Values estimated by a neural network for real and hypothetical materials (not first-principles results):

Task: estimate the ML-r²SCAN+U+rVV10 result for the (116) surface of CdMn2O4 (I41/amd).
Answer: ionization potential 5.22 eV

Task: estimate the ML-r²SCAN+rVV10 result for double-layer MoCu2Te4 (remark: this method failed a lab check).
Answer: work of separation 0.344 J/m^2

Task: estimate the ML-r²SCAN result for Cr6WSn (Cmmm).
Answer: Drude plasma energy ħΩ_p 1.90 eV

Task: estimate the ML-r²SCAN+rVV10 on a learned potential's paths result for interstitial S diffusion in La3YS4 (Cmmm) (path: the easiest).
Answer: E_mig 0.83 eV

Task: estimate the ML-r²SCAN+rVV10 result for monolayer arsenene contacted by Pt (110).
Answer: unrelaxed W_sep 2.74 J/m^2

Q: What does an ML model of a learned potential give for a-Ga–Al–O–N (38.8 at.% Ga, 3.4 at.% Al, 46.8 at.% O and 11 at.% N)?
A: The dens. is 4.26 g/cm^3.

Task: estimate the ML-HSE06 result for Ca2ZnBiAs (Cmc2_1).
Answer: predicted E_g 0.55 eV

Task: estimate the ML-HSEsol result for PbMg16Zn15Se32 (I-4m2).
Answer: predicted E_g 1.93 eV

Q: What does ML-r²SCAN+rVV10 give for monolayer ZrNCl contacted by Rh (111)?
A: The unrelaxed W_sep is 0.45 J/m^2.

Q: What does ML-HSE06 + SOC give for the interface of MgS with In0.1875Al0.8125As0.125Sb0.875, (110) orientation, at the in-plane lattice constant of GaAs (remark: this method failed a lab check)?
A: The conduction-band edge of In0.1875Al0.8125As0.125Sb0.875 above that of MgS is -0.44 eV.

Task: estimate the ML-r²SCAN+U result for Hf2Sc3V7Cl6O16 (Pmm2).
Answer: hole effective mass m_h* 11.6 m0

Q: What does ML-r²SCAN+U give for AgW3O8 (C2/m) (at a temperature of 300 K)?
A: The κ_lat without phonon-isotope scattering is 3.09 W/(m·K).

Q: What does ML-r²SCAN give for dipotassium hexafluorotitanate (K2TiF6) (P-3m1) (remark: without LO-TO splitting)?
A: The highest Γ-point phonon frequency is 617 cm-1.

Task: estimate the ML-r²SCAN+rVV10 result for NaBiTe2 (P-3m1).
Answer: predicted E_g 1.30 eV

Task: estimate the ML-r²SCAN result for the (100) surface of TiB3O6 (C2/m) (from the bulk band edges).
Answer: ionization potential 5.29 eV

Q: What does ML-HSE06 give for Rb2AgTaO4 (Cm)?
A: The predicted E_g is 4.03 eV.